Gd4Al2CdGaNO10 in C2/m, Ga vacancy / ML-HSE (remark: further charges may be stable) / (+1/0) level relative to the valence band maximum: 0.8 eV
tetragonal Mg7N9O2U3Zr in I-42m, no. 121, point defect Nb_Zr / ML-HSE (remark: further charges may be stable) / (+1/0) level relative to the valence band maximum: 1.1 eV
orthorhombic Cd2GeP4 in Pnma, no. 62, point defect S_P / ML-DD-RSH-CAM (remark: further charges may be stable) / (+1/0) level relative to the valence band maximum: 1.2 eV
tetragonal beryllium oxide (BeO) in P42/mnm, no. 136, point defect Co_Be / ML-r2SCAN with HSE06 band edges (remark: further charges may be stable) / (+1/0) level relative to the valence band maximum: 2.3 eV
monoclinic BCdLiSe3 in Cc, no. 9, point defect Cd_i / ML-r2SCAN+rVV10 with HSE06 band edges (remark: further charges may be stable) / (+1/0) level relative to the valence band maximum: 1.8 eV
tetragonal BBa3N3 in P4/mmm, no. 123, point defect B_i / ML-DD-RSH-CAM (remark: further charges may be stable) / (+1/0) level relative to the valence band maximum: 1.7 eV
orthorhombic Sr3In2P4 (strontium indium phosphide) in Pnnm, no. 58, point defect Pr_Sr / ML-HSE (remark: further charges may be stable; 4f levels left out) / (+1/0) level relative to the valence band maximum: 1.3 eV
NaCdF3 in Pnma, Ge on Cd's site / ML-r2SCAN with HSE06 band edges (remark: further charges may be stable) / (+1/0) level relative to the valence band maximum: 4.3 eV
tetragonal BeP4Si2Zn in I-4, no. 82, point defect Pd_Zn / ML-HSE (remark: further charges may be stable) / (+1/0) level relative to the valence band maximum: 0.3 eV
AlB3O6 in P21/c, Ge on B's site / ML-r2SCAN+rVV10 with HSE06 band edges (remark: further charges may be stable) / (+1/0) level relative to the valence band maximum: 4.1 eV
cubic cadmium telluride (CdTe) in F-43m, no. 216, point defect Er_Cd / ML-DD-RSH-CAM (remark: further charges may be stable; 4f levels left out) / (+1/0) level relative to the valence band maximum: 1.9 eV
hexagonal BaGeO6Te in P-6c2, no. 188, point defect Sb_Te / ML-r2SCAN with HSE06 band edges (remark: further charges may be stable) / (+1/0) level relative to the valence band maximum: 0.8 eV